Calculated results with some random noise added

[approximate HSE06] monoclinic HfO2, first-neighbour pair formed by Sn at a site normally held by Hf and an extra N atom between lattice sites: E(0/-1) − E_VBM = 2.6 eV